Compound  Symmetry  Method  Average lattice thermal conductivity κL at room temperature without isotope scattering (Boltzmann transport equation, r2SCAN) [W/m-K]
CaZnSeS  P3m1  ML-r²SCAN  3.4